Surrogate-model predictions for materials that may not exist (not first-principles results).

ML-r2SCAN+rVV10 predicts that As1 Cd2 I1 (space group Pna21, orthorhombic) (temperature: 300) has a mean lattice thermal conductivity with one isotope of each element at 300 K by the Boltzmann equation in r2SCAN of 0.4 W/(m K).

ML-r2SCAN predicts that Ca1 H3 Na1 (space group Pm-3m, cubic) has a shear modulus of 23 GPa.

ML-r2SCAN predicts that Co6 Sc6 Si3 Zn13 (0001) (space group P-3m1, trigonal) has a work function of 4.3 eV.

ML-r2SCAN+rVV10 predicts that silica (100) (space group I-42d, tetragonal) has an ionization potential of 8.5 eV.

ML-r2SCAN+rVV10 gives amorphous Ga38Ni27Zn19Sn16 oxide (remark: a learned potential made the glass) a formation energy of -1.8 eV/atom.

ML-r2SCAN+rVV10 gives cubic pyrochlore cadmium pyroniobate (110) (from the bulk band edges) an ionization potential of 6.2 eV.

ML-r2SCAN predicts that Rb3KTl2H6 (space group P-3m1) has an electronic permittivity of 3.8.

ML-r2SCAN predicts that Al9 Ge2 Mn2 Si1 (space group C2/m, monoclinic) has a shear modulus of 59 GPa.

ML-r2SCAN+rVV10 gives As4 Cs1 In1 (space group C2, monoclinic) a mean lattice thermal conductivity with one isotope of each element at 300 K by the Boltzmann equation in r2SCAN of 1.4 W/(m K).

ML-r2SCAN+rVV10 predicts that Cl6 Mg1 Pb2 (210) (space group P42, tetragonal) has an ionization potential of 7.4 eV.

ML-HSE06 predicts that Ca1 Rb2 Se10 Sr2 V2 (10-17) (space group R-3m, rhombohedral) (from the bulk band edges) has an ionization potential of 5.1 eV.

ML-r2SCAN+rVV10 gives K2CeBr4Cl2 (space group C2/m) (at 300 K) an isotopically pure lattice thermal conductivity of 0.4 W/(m K).

ML-r2SCAN gives Te in Al at 500 K a free energy of segregation to grain boundaries of -1.1 eV.

an ML model of the study of adsorption in HSE06 (starting from r2SCAN+rVV10's structures) predicts that the (21-31) surface of YBiS3 (space group R-3) has an adsorption energy of H by HSE06 of 0.6 eV.

ML-r2SCAN with HSE06 band edges predicts that diamond (100) contacted by LuSi (remark: this method failed a lab check) has an electron barrier of 4.3 eV.

ML-r2SCAN+rVV10 predicts that a-Hf0.85Y0.15Ox (remark: a learned potential made the glass) has a formation energy of -3.8 eV/atom.